Machine-learning estimates, not calculations

{"compound": "Y2O3", "space_group": "Ia-3", "system": "Ga migration by the vacancy mechanism, bixbyite, on O's site, paired with a vacancy of O, charge +1", "method": "ML-estimated r2SCAN", "long-range migration barrier [eV]": 2.42}
{"compound": "wurtzite BeO", "system": "Ga on the O sublattice immediately neighbouring Ta substituting for Be", "method": "ML-predicted HSE06", "remark": "shallow levels aren't counted", "transition level above valence band (+4/+3) [eV]": 1.42}
{"compound": "tetragonal SrTiO3", "space_group": "I4/mcm", "system": "one Sn atom in place of a host Ti atom next to La occupying one Sr site", "method": "estimated HSE06", "binding energy, neutral complex from neutral partners [eV]": -0.18}
{"compound": "monoclinic Ga2O3", "system": "Ca_Ga substitution paired with Re substituting for Ga", "method": "ML-predicted HSE06", "remark": "shallow levels aren't counted", "0/-1 level below the conduction band minimum [eV]": 0.19}
{"compound": "tungstenite (WS2)", "space_group": "P63/mmc", "system": "Re_W substitutional defect with one Ta atom in place of a host W atom as its nearest neighbour", "method": "surrogate HSE06", "reaction energy gain for Re_W(+1) + Ta_W(-1) → Re_W–Ta_W(0) [eV]": 0.43}
{"compound": "m-ZrO2", "system": "C substituting for Zr next to interstitial K", "method": "ML-estimated HSE06", "energy lowering upon pairing, C_Zr(+1) + K_i(+1) → C_Zr–K_i(+2) [eV]": 0.96}
{"compound": "Si", "system": "substitutional Ge adjacent to a vanadium interstitial defect", "method": "ML-estimated HSE", "pair binding energy (positive = bound) for neutral pair from neutral constituents [eV]": 0.03}
{"compound": "zinc-blende BN", "system": "As on N's site next to Mg on B's site", "method": "surrogate HSE06", "remark": "shallow levels aren't counted", "thermodynamic charge transition level (+3/+2) from the valence band [eV]": 0.6}
{"compound": "InGaZnO4", "space_group": "P2/m", "system": "nearest-neighbor pair of substitutional Si on the In sublattice and F at an O site, an ordered alloy", "method": "ML-predicted HSE06", "binding energy (positive if they attract) (F_O(+1) + Si_In(+1) → F_O–Si_In(+2)) [eV]": 0.01}
{"compound": "wurtzite AlN", "system": "Ba on Al's site next to C on Al's site", "method": "estimated HSE06", "fixed-charge binding energy for Ba_Al(-1) + C_Al(0) → Ba_Al–C_Al(-1) [eV]": 1.42}
{"compound": "Hf0.5Zr0.5O2 in hafnia's polar orthorhombic form, with Hf and Zr in alternate (001) planes", "system": "H_i defect with a single Mg atom replacing Hf as its nearest neighbour", "method": "ML-estimated HSE06", "remark": "shallow levels aren't counted", "-1/-3 charge-state transition energy above the VBM [eV]": 4.45}
{"compound": "α-quartz SiO2", "space_group": "P3221", "system": "Mg at a site normally held by Si paired with Sr occupying one Si site at nearest-neighbour distance", "method": "ML-predicted HSE06", "neutral-state association energy [eV]": 4.14}
{"compound": "Y3Al5O12", "system": "Ru_i, q = +1, garnet", "method": "ML-estimated HSE06", "hopping barrier for long-range diffusion [eV]": 1.02}
{"compound": "polar orthorhombic HfO2", "system": "vacancy of O next to interstitial Li", "method": "ML-predicted HSE06", "neutral binding energy [eV]": 1.34}
{"compound": "rutile GeO2", "space_group": "P42/mnm", "system": "complex of Zn substituting for Ge and a vacancy on the O site", "method": "ML-predicted HSE06", "remark": "shallow levels aren't counted", "ε(+1/0) referenced to the valence band edge [eV]": 0.59}
{"compound": "fluorite CaF2", "system": "Ge on Ca's site next to Te on F's site", "method": "surrogate HSE06", "remark": "shallow levels aren't counted", "E(+5/+4) − E_VBM [eV]": 1.67}
{"compound": "germanium-I", "system": "complex of a substitutional Sb impurity and a substitutional vanadium impurity", "method": "ML-predicted DFT-HSE06", "remark": "shallow levels aren't counted", "ε(+2/0) − Ev [eV]": 0.03}
{"compound": "zircon (ZrSiO4)", "system": "single Ni atom replacing Si immediately neighbouring one O atom in an interstitial position", "method": "ML-predicted HSE06", "remark": "shallow levels aren't counted", "ε(0/-1) − E_V [eV]": 2.11}
{"compound": "cubic ZnSe", "system": "As on Se's site next to Br on Se's site", "method": "estimated HSE06", "Fermi-level-dependent binding energy at the conduction band's bottom [eV]": 0.44}
{"compound": "3C-SiC", "system": "Y interstitial in charge state +1", "method": "ML-predicted r2SCAN", "hopping barrier for long-range diffusion [eV]": 1.97}
{"compound": "2H-MoS2", "space_group": "P63/mmc", "system": "single Al atom replacing Mo adjacent to the Re-on-Mo substitution", "method": "estimated HSE06", "remark": "shallow levels aren't counted", "transition level for 0/-1 relative to the VBM [eV]": 0.05}
{"compound": "wurtzite GaN", "system": "complex of a C_N substitution and silicon substituting for nitrogen", "method": "ML-estimated HSE06", "charge-neutral pair binding energy [eV]": 1.65}
{"compound": "zircon-type HfSiO4", "system": "one Mo atom in place of a host Si atom directly beside a single Se atom replacing O", "method": "surrogate HSE06", "fixed-charge binding energy (q = -3) [eV]": 1.22}
{"compound": "zincite (ZnO)", "system": "complex of one C atom in an interstitial position and substitutional B on the Zn site at nearest-neighbour separation", "method": "estimated HSE06", "remark": "shallow levels aren't counted", "location of ε(+2/+1) above the valence band edge [eV]": 1.25}